Surrogate-model predictions (not calculations).

Formula & Theory & Remark & n-type barrier height [eV] \\
\hline
Fm-3m Ag(111) on R-3c GaF3(10-11), fit 2 & ML-r²SCAN+rVV10 with HSE06 band edges & this method failed a lab check & 1.56 \\
I4/mcm CuAl2(110) on R-3c GaF3(0001) & ML-r²SCAN+rVV10 with HSE06 band edges & this method failed a lab check & 1.19 \\
rhombohedral Bi(0001) on trigonal Nd$_{2}$O$_{2}$S(0001) & ML-r²SCAN+rVV10 with HSE06 band edges & this method failed a lab check; 4f levels left out & 2.02 \\
hexagonal Co(0001) on tetragonal CuBSe$_{2}$(101) & ML-r²SCAN+rVV10 with HSE06 band edges & this method failed a lab check & 1.61 \\
fcc Ni(111) on trigonal MgBr$_{2}$(0001) & ML-r²SCAN+rVV10 with HSE06 band edges & this method failed a lab check & 1.42 \\
body-centered cubic V(110) on cubic CdTe(110) & ML-r²SCAN+rVV10 with HSE06 band edges & this method failed a lab check & -0.23 \\
L12 ScRh$_{3}$(111) on tetragonal ZnF$_{2}$(100) & ML-r²SCAN+rVV10 with HSE06 band edges & this method failed a lab check & 1.36 \\
orthorhombic CaTi$_{2}$O$_{4}$(001) on orthorhombic GeSe(100) & ML-r²SCAN+rVV10 with HSE06 band edges & this method failed a lab check & 0.14 \\